Machine-learning estimates, not calculations

At the ML-estimated HSE level, the W–Cr complex (W(Hf)–Crᵢ) in ferroelectric orthorhombic hafnium oxide (remark: shallow levels aren't counted) shows a charge-state transition level (2+/+) under the CBM of 2.8 eV.

According to surrogate HSE, W on Ti's site next to interstitial N in rutile TiO2 (space group P42/mnm) (remark: shallow levels aren't counted) has a charge-state transition level (3+/2+) under the CBM of 1.61 eV.

According to ML-estimated HSE, the W–Co complex (W(Ce)–Coᵢ) in cubic ceria (remark: shallow levels aren't counted) has a charge-state transition level (4+/3+) under the CBM of 1.63 eV.

According to ML-predicted HSE, a vacancy of Ga next to interstitial Na in β-Ga2O3 (space group C2/m) (remark: shallow levels aren't counted) has a charge-state transition level (-/2-) under the CBM of 2.45 eV.

According to surrogate HSE, Mn on Ga's site next to Si on N's site in wurtzite GaN (space group P63mc) (remark: shallow levels aren't counted) has a charge-state transition level (4+/2+) under the CBM of 2.83 eV.

According to ML-estimated HSE, the Na–Na complex (Na(Be)–Naᵢ) in α-beryllium oxide (remark: shallow levels aren't counted) has a charge-state transition level (0/2-) under the CBM of 0.61 eV.

According to ML-predicted HSE, B on Sc's site next to Zr on Sc's site in cubic Sc2O3 (space group Ia-3) (remark: shallow levels aren't counted) has a charge-state transition level (2+/+) under the CBM of 5.22 eV.

According to ML-HSE, the Mn–N complex (Mn(Mg)–Nᵢ) in rock-salt magnesium oxide (remark: shallow levels aren't counted) has a charge-state transition level (-/2-) under the CBM of 0.41 eV.

According to ML-predicted HSE, the Na–vacancy complex (Na(Si)–V(Si)) in beta-silicon nitride (space group P6₃/m) (remark: shallow levels aren't counted) has a charge-state transition level (3-/4-) under the CBM of 2.44 eV.

According to estimated HSE, the F–Ge complex (F(C)–Ge(C)) in cubic diamond (carbon) (remark: shallow levels aren't counted) has a charge-state transition level (2+/+) under the CBM of 4.39 eV.

At the estimated HSE level, the Al–Pd complex (Al(C)–Pd(C)) in 3C-silicon carbide (space group F-43m) (remark: shallow levels aren't counted) shows a charge-state transition level (+/0) under the CBM of 1.04 eV.

At the surrogate HSE level, the As–F complex (As(O)–Fᵢ) in IGZO (space group P2/m) (ordered alloy phase) (remark: shallow levels aren't counted) shows a charge-state transition level (+/0) under the CBM of 1.27 eV.